formula & space group & case & functional & remark & result \\
\hline
cubic ScSbN & Fm$\bar{3}$m, #225 & - & ML-r2SCAN+rVV10, from the Fermi surface & - & ⟨ħω_p⟩ 6.06 eV \\
Nd2CoMnO6 & P21/c & - & ML-r2SCAN+U & - & heat of formation -2.81 eV per atom \\
tetragonal silver iron tin sulfide Ag$_2$FeSnS$_4$ & I$\bar{4}$, #82 & B$_{\mathrm{Fe}}$ defect & ML-r2SCAN with HSE06 band edges & further charges may be stable & charge-state transition level (+/0) referenced to the VBM 0.93 eV \\
interface of Al$_x$Ga$_{1-x}$Sb (x = 0.75) with GaSb, strained to Al$_{0.75}$Ga$_{0.25}$Sb (110) & - & - & ML-HSE06 + SOC & this method failed a lab check & valence band step from the second layer to the first layer -0.36 eV \\
hexagonal rhodium antimonide RhSb & P6$_3$/mmc, #194 & - & ML-DFT-r2SCAN & - & resistivity ρ at 300 K 18.8 μΩ·cm \\
La$_{22.5}$Si$_{15.6}$O$_{55.7}$N$_{6.2}$ glass & - & - & ML-DFT-HSE06 & a learned potential made the glass & predicted E$_{gap}$ (incl. tail states) 4.75 eV \\
ScCoNiB2 & Pca21 & - & ML-DFT-r2SCAN & - & shear modulus μ 134 GPa \\
Pd$_2$As on a Si(001) substrate & - & - & ML-r2SCAN with HSE06 band edges & this method failed a lab check & n-type barrier height 0.61 eV \\
bischofite (MgCl$_2$·6H$_2$O) & - & - & ML-r2SCAN+rVV10 & - & electron effective mass m* 0.47 m0 \\
orthorhombic Y-Rh-In compound YRhIn & Cmcm, #63 & Y vacancy migration, path: the easiest & ML-r2SCAN on a learned potential's paths & - & migration barrier 1.57 eV \\
orthorhombic Sr-La-Mg-Sc compound Sr$_6$La$_3$Mg$_{16}$Sc$_8$ & Pmc2$_1$, #26 & - & ML-DFT-r2SCAN & - & resistivity ρ at 300 K 120 μΩ·cm \\
monoclinic cesium ruthenium selenide CsRuSe$_2$ & C2/c, #15 & (010) slab & ML-r2SCAN+rVV10 & - & E$_{surf}$ 0.21 J/m2 \\
Al$_{16.6}$Zr$_{14.2}$Bi$_{9.7}$O$_{42.8}$N$_{16.7}$ glass & - & - & ML-DFT-r2SCAN & a learned potential made the glass & total dielectric constant (electronic + ionic) 19.9 \\
ZnTl2F8 & P21/c & neutral Tl vacancy, Tl-rich & ML-DFT-r2SCAN & - & defect formation enthalpy ΔH$_f$ 9.12 eV \\
orthorhombic promethium rhenium boride Pm$_2$ReB$_6$ & Pbam, #55 & - & ML-DFT-r2SCAN & - & heat of formation -0.60 eV per atom \\
orthorhombic thorium sulfide Th$_2$S$_3$ & Pnma, #62 & (103) slab & ML-DFT-r2SCAN & - & vacuum work function 3.40 eV \\
Cu3ZnV4O14 & P1 & - & ML-DFT-r2SCAN & - & shear modulus μ 29.5 GPa \\
tetragonal Mg$_2$TiO$_4$ & - & Ir$_{\mathrm{Mg}}$ defect & ML-r2SCAN with HSE06 band edges & further charges may be stable & charge-state transition level (+/0) referenced to the VBM 3.39 eV \\
cobalt-hafnium-zirconium-barium glass (81 at.% Co, 10 at.% Hf, 6 at.% Zr and 3 at.% Ba) & - & - & ML-DFT-r2SCAN & a learned potential made the glass; the modulus is about 15% above a fully relaxed glass's & Young's modulus E 121 GPa \\
monoclinic MgSiO$_3$ & C2/c, #15 & H$_{\mathrm{i}}$ defect & an ML model of the study of a defect (r2SCAN, against HSE06's band edges) & further charges may be stable & ΔH$_f$ of the defect at E$_F$ = E$_{VBM}$ + E$_g$/2 in its most favorable growth limit 1.39 eV \\
amorphous Si61Ba22Ta17 oxide & - & - & ML-r2SCAN+rVV10 & a learned potential made the glass & Young's modulus E 58 GPa \\
Cu3Au(111) on Si3N4(10−10) (α-silicon nitride structure) & - & - & ML-r2SCAN+rVV10 with HSE06 band edges & - & n-type barrier height 4.21 eV \\
AcGaWO6 & P2_1/c, No. 14 & (010)-oriented surface & ML-DFT-r2SCAN & - & ionization potential (IP) 6.83 eV \\
triclinic C$_5$H$_{18}$N$_2$O$_{21}$Se$_6$V$_3$ & P1, #1 & - & ML-r2SCAN+U, with HSE06's ε∞ & - & static ε$_r$ 6.6 \\